Machine-learning estimates, not calculations

{"formula": "P63/mmc PtSn(10-10) on P63mc CdS(10-10)", "xc": "ML-r2SCAN+rVV10", "remark": "this method failed a lab check: work of separation", "interface separation energy [J m-2]": 0.7}
{"formula": "Pnma FeB(110) on I4/mmm TaNi2(112)", "xc": "ML-r2SCAN+rVV10", "interface separation energy [J m-2]": 4.4}
{"formula": "C2/m Nb6C5(11-1) on P6/mmm ZrB2(11-20)", "xc": "ML-r2SCAN+rVV10", "interface separation energy [J m-2]": 3.8}
{"formula": "C40 TaGe2(0001)/C15 ScNi2(111) interface", "xc": "ML-r2SCAN+rVV10", "interface separation energy [J m-2]": 4.3}